A fitted model's guesses for real and hypothetical materials

BaLaZnSbO6 in Pc | ML-r²SCAN | B0: 140 GPa
La2NiSe2S2 in I4/mmm, #139 | ML-r²SCAN+rVV10 | B0: 81 GPa
Ca3Y2Sc3Al3PbO17 in Ibca, #73 | ML-r²SCAN | B0: 151 GPa
BaAgSbSe3S in P-3m1, #164 | ML-r²SCAN+rVV10 | B0: 41.8 GPa